Machine-learning estimates for real and hypothetical materials.

[ML-r2SCAN+rVV10] a-Ti24.3La5.6Bi5.3O64.9 (remark: a learned potential made the glass): ΔE_f = -3.2 eV/atom
[ML-r2SCAN+U, with HSE06's ε∞] MnYF6 [C2/c, #15]: static k value = 7
[ML-r²SCAN] BiSnSbO6 [P312], Bi and Sb on each other's sites, charge: 0: energy cost of swapping two nearby atoms = 2.4 eV
[ML-HSE06+D3] Mo7VS16 [P-6m2, #187]: estimated electronic band gap = 0.1 eV
[ML-r²SCAN] PrSi2Ag2Ru [P-3m1, #164] (remark: 4f levels left out): estimated electronic band gap = 0.0 eV
[ML-r²SCAN] ZnRhTa (010) [Cmmm, #65]: work function Φ = 4.4 eV
[ML-HSE] SrB2S4 [P21/c, #14]: estimated electronic band gap = 3.9 eV
[ML-r²SCAN] MoLa3N5 [I-4, #82]: ΔH_f = -1.4 eV/atom